# Estimates from a network trained on simulations for possibly hypothetical materials (not simulated directly)

formula  symmetry  method  ρλ figure of merit along the worst transport axis [×10⁻¹⁶ Ω m²]
Mg7InGa8Ir8  I4/mmm  ML-DFT (r2SCAN)  38
Ru$_4$Pt$_2$In$_5$  P2/m, monoclinic  ML-DFT (r2SCAN)  32
La$_2$Pd$_4$InSn$_3$  P6$_3$mc, hexagonal  ML-DFT (r2SCAN)  26
Ca$_2$Cs$_3$  Cmce, orthorhombic  ML-DFT (r2SCAN)  72
Ta$_5$RhV$_2$  P$\bar{4}$m2, tetragonal  ML-DFT (r2SCAN)  16
YRhZnCd$_2$  I$\bar{4}$m2, tetragonal  ML-DFT (r2SCAN)  16
Ba$_3$PdV$_8$  R3m, rhombohedral  ML-DFT (r2SCAN)  48
Ba6Mg5Ga  Immm  ML-DFT (r2SCAN)  31
Ca$_7$La$_7$Si$_8$  C2/m, monoclinic  ML-DFT (r2SCAN)  193
ZrVBPd$_8$  P$\bar{4}$m2, tetragonal  ML-DFT (r2SCAN)  50
La$_3$AlSn$_2$  P4mm, tetragonal  ML-DFT (r2SCAN)  99
Bi5Se5Te2  C2/m  ML-r2SCAN+rVV10  114
YSiSn  I4$_1$md, tetragonal  ML-DFT (r2SCAN)  23
MgCu$_{12}$  I4/mmm, tetragonal  ML-DFT (r2SCAN)  10
Ta$_5$As$_2$  C2/c, monoclinic  ML-DFT (r2SCAN)  30
TiV$_2$Pt$_9$  P4/mmm, tetragonal  ML-DFT (r2SCAN)  22
U2Mn2Cl  C2/c  ML-DFT (r2SCAN)  51
La$_2$ZrPt$_3$Sn$_4$  P$\bar{4}$m2, tetragonal  ML-DFT (r2SCAN)  106
Mg$_2$PtSb$_2$  C2/m, monoclinic  ML-r2SCAN+rVV10  34
Pt2Te3O  C2/m  ML-r2SCAN+rVV10  138
Ti$_4$PdBi  P4/mmm, tetragonal  ML-DFT (r2SCAN)  39
Dy$_{14}$Si$_3$Te$_2$S$_{10}$  P$\bar{6}$m2, hexagonal  ML-DFT (r2SCAN)  51
Sr$_3$Mg$_3$Sc$_6$Ag$_4$Au  I$\bar{4}$m2, tetragonal  ML-DFT (r2SCAN)  48
Ag2Si3  P63/mmc  ML-DFT (r2SCAN)  18
LaMoPd$_8$Au$_{13}$  P4/m, tetragonal  ML-DFT (r2SCAN)  27
Ta$_2$CBi$_2$  R$\bar{3}$m, rhombohedral  ML-DFT (r2SCAN)  122
Ti$_{21}$Cu$_{10}$Sb$_7$As  P$\bar{6}$m2, hexagonal  ML-DFT (r2SCAN)  55
BaAu$_2$Ge$_6$  Immm, orthorhombic  ML-DFT (r2SCAN)  43
Sc$_4$TiS$_5$  P4/mmm, tetragonal  ML-DFT (r2SCAN)  26
Sc$_4$FeZn  P$\bar{3}$m1, trigonal  ML-DFT (r2SCAN)  33
Cu$_2$Ag$_5$Au$_5$  C2/m, monoclinic  ML-DFT (r2SCAN)  12
V$_3$NbS$_8$  R$\bar{3}$m, rhombohedral  ML-r2SCAN+rVV10  213